Surrogate-model predictions

ScRh3(100) with a MnPd(001) overlayer | ML-r2SCAN+rVV10 | work of separation W_sep: 5.35 J m-2
GaP(100) with a ScSi(010) overlayer | ML-r2SCAN+rVV10 (remark: this method failed a lab check: work of separation) | work of separation W_sep: 2.06 J m-2
hexagonal La(0001) with a VN(100) overlayer | ML-r2SCAN+rVV10 | work of separation W_sep: 2.05 J m-2
Ti5Al2C3(0001) with a Mg(10-11) overlayer | ML-r2SCAN+rVV10 | work of separation W_sep: 2.61 J m-2
P6/mmm YSi2(11-20) on I41/a SrWO4(112) | ML-r2SCAN+rVV10 (remark: this method failed a lab check: work of separation) | work of separation W_sep: 0.75 J m-2
La(001) on RhSi(110) (FeSi structure) | ML-r2SCAN+rVV10 (remark: this method has passed no lab check, and failed one on pairs that react) | work of separation W_sep: 2.95 J m-2
film of Ce(111) on Li3PO4(010) (lithiophosphate type) | ML-r2SCAN+rVV10 (remark: this method failed a lab check: a work of adhesion's change between two substrates) | work of separation W_sep: 0.82 J m-2
Pm-3m HfIr3(110) on P-4m2 AlGaAs2(001) [zincblende (100)] | ML-r2SCAN+rVV10 (remark: this method failed a lab check: work of separation) | work of separation W_sep: 2.96 J m-2